Estimates for ideal, clean interfaces

the Li(110)/MgTiO₃(0001) interface was studied in ML-r2SCAN+rVV10 (remark: this method failed a lab check: a work of adhesion's change between two substrates), where its reversible work per unit area to separate the interface into two free surfaces equals 1.94 J/m².

Mo₃Ga(110) on top of BaTiF₆(101̄0) was studied in ML-r2SCAN+rVV10 (remark: this method failed a lab check: work of separation), where its work per unit area to separate the interface into two free surfaces equals 0.76 J/m².